Values estimated by a neural network for materials that may not exist (not calculations):

According to ML-r2SCAN+rVV10 with HSE06 band edges, the hexagonal Nb3Se4(10-10)/β-BiF3(100) interface (remark: this method failed a lab check) has an n-type barrier height of 1.36 eV.
At the ML-r2SCAN+rVV10 with HSE06 band edges level, the cubic TiN(100)/orthorhombic Ba2ZnBi2(010) interface (remark: this method failed a lab check) shows an n-type barrier height of 0.08 eV.